ML-r2SCAN+rVV10 gives a F-43m YNiBi (110)/Fm-3m CeO2 (110) stack (remark: this method failed a lab check) a work of interfacial separation of 1.9 J m⁻².
ML-r2SCAN+rVV10 gives I4/mcm Zr2Ni(101) on P-3c1 Mg4Ta2O9(0001) (remark: this method failed a lab check) a work of interfacial separation of 2.0 J m⁻².
ML-r2SCAN+rVV10 gives a Pm-3m MgAg (110)/F-43m BeTe (110) stack (remark: this method failed a lab check) a work of interfacial separation of 0.8 J m⁻².
ML-r2SCAN+rVV10 gives a Fdd2 PtF4 (010)/Ia-3 Sc2O3 (110) stack (remark: this method failed a lab check) a work of interfacial separation of 1.5 J m⁻².
ML-r2SCAN+rVV10 predicts that a P-3m1 Mg3Sb2 (0001)/I41/a CaWO4 (001) stack (remark: this method failed a lab check) has a work of interfacial separation of 0.7 J m⁻².
ML-r2SCAN+rVV10 gives a P-4m2 CdZnTe2 (112) [zincblende (110)]/I41/amd YSi2 (001) stack, lattice match 2 (remark: this method failed a lab check) a work of interfacial separation of 0.7 J m⁻².
ML-r2SCAN+rVV10 predicts that an I41/amd YSi2 (103)/Fddd InOF (100) stack (remark: this method failed a lab check) has a work of interfacial separation of 1.6 J m⁻².
ML-r2SCAN+rVV10 predicts that P4bm Ba2TiSi2O8(100) on Pnnm OsSb2(101), fit 2 (remark: this method failed a lab check) has a work of interfacial separation of 0.8 J m⁻².